Estimated by a model fitted to DFT

{"compound": "cubic YPt3(111) on top of fcc Ag(111)", "method": "surrogate r2SCAN+rVV10", "work of separation [J/m2]": 2.7}
{"compound": "β-Mo2N(001) on top of L12 ThRh3(111)", "method": "surrogate r2SCAN+rVV10", "work of separation [J/m2]": 3.3}
{"compound": "scheelite-type CaZnF4(101) on top of fergusonite GdNbO4(110)", "method": "surrogate r2SCAN+rVV10", "work of separation [J/m2]": 1.9}
{"compound": "Fd-3m SrPd2(111) on P-62m TaN(11-20)", "method": "surrogate r2SCAN+rVV10", "work of separation [J/m2]": 2.1}
{"compound": "Pnma Co2Si(001) on P42/mnm MnO2(110)", "method": "surrogate r2SCAN+rVV10", "remark": "this method failed a lab check: work of separation", "work of separation [J/m2]": 2.2}
{"compound": "anti-ThCr2Si2-type Gd2BiO2(001) on top of tetragonal AlInAs2(001) [zincblende (100)]", "method": "surrogate r2SCAN+rVV10", "remark": "this method failed a lab check: work of separation", "work of separation [J/m2]": 1.8}
{"compound": "Sc(0001) on B-ended TiB2(0001) (aluminium diboride structure)", "method": "surrogate r2SCAN+rVV10", "remark": "this method has passed no lab check, and failed one on pairs that react", "work of separation [J/m2]": 6.1}
{"compound": "hexagonal WN(0001) on top of cubic TmAu(111)", "method": "surrogate r2SCAN+rVV10", "work of separation [J/m2]": 4.6}
{"compound": "cubic Co2MnGa(110) on top of rock-salt TbAs(100)", "method": "surrogate r2SCAN+rVV10", "work of separation [J/m2]": 2.2}
{"compound": "C49 ZrSi2(010) on top of tetragonal Hf2Ge(101)", "method": "surrogate r2SCAN+rVV10", "work of separation [J/m2]": 3.5}
{"compound": "cubic ScPt(111) on top of bcc Ta(100)", "method": "surrogate r2SCAN+rVV10", "work of separation [J/m2]": 4}
{"compound": "rhombohedral MgAl2Se4(0001) on top of orthorhombic Ca3GeO(110)", "method": "surrogate r2SCAN+rVV10", "work of separation [J/m2]": 0.4}
{"compound": "Pca21 ZrO2(110) on Pnnm OsP2(010)", "method": "surrogate r2SCAN+rVV10", "work of separation [J/m2]": 1.4}
{"compound": "orthorhombic Cu3Sn(001) on top of 4H-CdBr2(0001) [4H polytype]", "method": "surrogate r2SCAN+rVV10", "remark": "this method failed a lab check: work of separation", "work of separation [J/m2]": 0.2}
{"compound": "Cmcm ZrGe2(001) on I4/mcm Mo2B(101)", "method": "surrogate r2SCAN+rVV10", "work of separation [J/m2]": 3.5}
{"compound": "orthorhombic YSi(001) on top of fcc Cu(111)", "method": "surrogate r2SCAN+rVV10", "work of separation [J/m2]": 2.3}